Learned estimates of DFT results for real and hypothetical materials (not simulated directly)

Calculations on amorphous Hf72Co16Al8Ga4 oxynitride with 50% N with ML-r²SCAN+rVV10 (remark: a learned potential made the glass) yield an E_form of -2.41 eV/atom.
Calculations on glassy Ge0.15Sb0.4Te0.24S0.21 with ML-r²SCAN+rVV10 (remark: a learned potential made the glass) yield an E_form of -0.02 eV/atom.
Calculations on melt-quenched amorphous Fe0.73W0.03B0.24 with ML-r²SCAN (remark: a learned potential made the glass) yield an E_form of 0.04 eV/atom.
Calculations on glassy Hf0.51La0.27Ba0.11Al0.11O1.7 with ML-r²SCAN+rVV10 (remark: a learned potential made the glass) yield an E_form of -3.65 eV/atom.
Calculations on glassy Si0.4Se0.38S0.22 with ML-r²SCAN+rVV10 (remark: a learned potential made the glass) yield an E_form of -0.40 eV/atom.
With ML-r²SCAN+rVV10, we obtain for glassy AlMgSiZrOxNy (Al:Mg:Si:Zr = 40:33:17:10, O:N = 50:50) (remark: a learned potential made the glass) an E_form of -2.16 eV/atom.
Calculations on glassy Ta0.97Zr0.03O2.485 with ML-r²SCAN+rVV10 (remark: a learned potential made the glass) yield an E_form of -3.04 eV/atom.
Calculations on glassy Si0.51Hf0.34Ca0.15O1.85 with ML-r²SCAN+rVV10 (remark: a learned potential made the glass) yield an E_form of -3.28 eV/atom.
Calculations on glassy Ta0.66B0.18Al0.13Nb0.03O2.19 with ML-r²SCAN+rVV10 (remark: a learned potential made the glass) yield an E_form of -2.95 eV/atom.
Calculations on melt-quenched amorphous Co0.73Hf0.2Ta0.07 with ML-r²SCAN (remark: a learned potential made the glass) yield an E_form of -0.05 eV/atom.
Calculations on glassy Hf0.83K0.17O1.745 with ML-r²SCAN+rVV10 (remark: a learned potential made the glass) yield an E_form of -3.61 eV/atom.
With ML-r²SCAN+rVV10, we obtain for glassy SiBaAlBOxNy (Si:Ba:Al:B = 59:28:9:4, O:N = 87:13) (remark: a learned potential made the glass) an E_form of -2.85 eV/atom.